Learned estimates of DFT results for materials that may not exist:

According to ML-DFT-r2SCAN, glassy Zr-Zn-O (cation ratio Zr:Zn = 66:34) (remark: a learned potential made the glass) has a static dielectric constant of 21.6.

According to ML-DFT-r2SCAN, amorphous Zn33Sn29In27Al11 oxide (remark: a learned potential made the glass) has a static dielectric constant of 14.4.

At the ML-DFT-r2SCAN level, amorphous As81Mg19 oxynitride with 79% N (remark: a learned potential made the glass) shows a static dielectric constant of 11.9.

At the ML-DFT-r2SCAN level, amorphous Ta50Ga39Hf11 oxide (remark: a learned potential made the glass) shows a static dielectric constant of 14.6.